Surrogate-model predictions

crystal	theory	work of separation [J/m²]
SrMg(111) grown on CaAg(001)	estimated r2SCAN+rVV10	1.3
ThO2(110) grown on InSb(110)	estimated r2SCAN+rVV10	0.45